Estimated by a model fitted to DFT

| Crystal | Space group | Case | Method | Remark | Result |
|---|---|---|---|---|---|
| monoclinic HfO2 | P21/c | interstitial Fe next to interstitial N | surrogate HSE06 | shallow levels aren't counted | transition level below conduction band (+6/+5) 5.32 eV |
| 4H-SiC | P63mc | complex of Ag substituting for C and the Si interstitial at nearest-neighbour separation | surrogate HSE06 | shallow levels aren't counted | E_C − ε(0/-1) 1 eV |
| 2H-WSe2 | - | complex of one P atom in place of a host Se atom and the C_i defect at nearest-neighbour separation | ML-predicted HSE06 | shallow levels aren't counted | ε(+1/0) measured down from the conduction band edge 0.1 eV |
| h-BN | - | Mo_B substitution next to a Sc_B substitution | surrogate HSE06 | shallow levels aren't counted | ε(0/-1) measured down from the conduction band edge 1.15 eV |
| β-Ga2O3 | - | nearest-neighbor pair of a Mn interstitial and a Be_Ga substitution | ML-estimated HSE06 | shallow levels aren't counted | +2/+1 level below the conduction band minimum 2.12 eV |
| wurtzite AlN | - | La_Al-C_i complex | ML-predicted HSE06 | shallow levels aren't counted | CBM-referenced depth of ε(+2/+1) 3.84 eV |
| molybdenite (MoS2) | P63/mmc | nearest-neighbor pair of sodium substituting for molybdenum and a potassium atom occupying a molybdenum site | surrogate HSE06 | shallow levels aren't counted | depth of the -2/-3 level below the CBM 0.05 eV |